Estimated by a model fitted to DFT

Formula & Symmetry & System & Method & Remark & Result \\
\hline
monoclinic HfO2 & P21/c & Nb on Hf's site next to Ti on Hf's site & ML-predicted HSE06 hybrid DFT & shallow levels aren't counted & (2−/3−) charge transition level above the VBM 5.49 eV \\
4H-SiC & - & N$_\text{i}$-Mg$_\text{C}$ associate & ML-predicted HSE06 hybrid DFT & shallow levels aren't counted & (−/2−) charge transition level above the VBM 2.97 eV \\